Output of a DFT surrogate for materials that may not exist (not simulated directly).

Compound	Space group	Case	Functional	Remark	Result
perovskite YCrO$_3$(100)/cubic GaP(110)	-	-	ML-r²SCAN+rVV10	this method failed a lab check	W$_{sep}$ 1.45 J m⁻²
4H-SiC(0001) contacted by ScGa$_2$	-	-	ML-DFT (r2SCAN)	-	interfacial energy σ 1.53 J m⁻²
BaPt3	Pm-3m	(111) surface	an ML model of the study of adsorption in HSE06+D4 (starting from r²SCAN's structures)	-	Cl* adsorption energy ΔE$_{ads}$ (hybrid DFT, HSE06+D4) -1.70 eV
(0 1 0) Hf$_2$SiO surface	Cc	-	ML-DFT (r2SCAN)	-	work function Φ 3.72 eV
(1 5 1) LaPd$_4$Si$_2$ surface	Cmmm	-	ML-DFT (r2SCAN)	-	work function Φ 3.91 eV
Rb$_7$Mg$_2$AgSe$_6$	P$\bar{1}$	-	ML-hybrid DFT (HSE06)	-	predicted band gap E$_g$ 2.61 eV
amorphous Co52Zr37Al11 oxynitride with 6% N	-	-	ML-r²SCAN with HSE06's shift	a learned potential made the glass; this method failed a lab check	predicted Tauc bandgap E$_g$ 3.99 eV
Hg$_2$GeSe$_4$	I$\bar{4}$	-	ML-r²SCANh	-	low-frequency dielectric constant 16.0
CoTh$_4$N$_4$	I4/mmm	-	ML-r²SCAN, quasi-harmonic to first order	-	r2SCAN-calculated average linear thermal expansivity at T = 300 K 6.6 ppm/K
TiGeF$_8$	R$\bar{3}$	-	ML-DFT (r2SCAN)	without LO-TO splitting	highest-frequency Γ mode without LO–TO splitting 734 1/cm
amorphous P62Zr28Hf7Y3 oxide	-	-	ML-r²SCAN with HSE06's shift	a learned potential made the glass; this method failed a lab check	predicted Tauc bandgap E$_g$ 5.83 eV
Li$_9$Ca$_2$Lu$_3$MgSi$_3$N$_{12}$	C2	-	ML-DFT (r2SCAN)	-	predicted band gap E$_g$ 2.71 eV
RuBrCl3	C2/m	S on Cl's site	an ML model of the study of a defect (r²SCAN+rVV10, against HSE06's band edges, with one trapped carrier's self-interaction removed)	further charges may be stable	defect formation energy at mid-gap under the most favorable growth conditions 1.19 eV
Ba$_2$ThSnO$_6$	P4/mmm	-	ML-hybrid DFT (HSE06)	-	predicted band gap E$_g$ 4.19 eV
ZrAuCS	P$\bar{3}$m1	-	ML-DFT (r2SCAN)	-	plasma frequency 3.30 eV
CaCdZn$_2$Te$_4$	I$\bar{4}$2m	-	ML-r²SCAN+rVV10, quasi-harmonic to first order	-	r2SCAN-calculated average linear thermal expansivity at T = 300 K 5.8 ppm/K
RbAgSe$_4$	P2$_1$2$_1$2$_1$	selenium-site arsenic	ML-hybrid DFT (HSE06)	further charges may be stable	transition level ε(+/0) measured from the VBM 0.45 eV
amorphous Mg43B41Ta16	-	-	ML-DFT (r2SCAN)	a learned potential made the glass	dens. 4.92 g/cm³
aluminium oxyfluoride	Cmmm	aluminum-site magnesium	ML-r²SCAN with HSE06 band edges	further charges may be stable	transition level ε(0/-) measured from the VBM 1.91 eV
amorphous Al$_2$O$_3$/Ta$_2$O$_5$-doped SiO$_2$ (5.4 mol% Al$_2$O$_3$ and 2.7 mol% Ta$_2$O$_5$)	-	-	ML-DFT (r2SCAN)	a learned potential made the glass	energy of formation per atom -2.93 eV/atom
(0 0 1) ZrSnSb$_2$ surface	I4/mmm	-	ML-DFT (r2SCAN)	-	surface energy γ 0.47 J m⁻²
rhombohedral CsZn4As3O12	R3, No. 146	-	ML-DFT (r2SCAN)	-	hole eff. mass 9.7 m0
tetragonal TaO$_2$(110)/tetragonal BaWO$_4$(101), coincidence cell 3	-	-	ML-r²SCAN+rVV10	this method failed a lab check	W$_{sep}$ 0.86 J m⁻²
amorphous Nb$_2$O$_5$-La$_2$O$_3$ (31 mol% La$_2$O$_3$, balance Nb$_2$O$_5$)	-	-	ML-r²SCAN+rVV10	a learned potential made the glass	ΔE$_{form}$ -3.17 eV/atom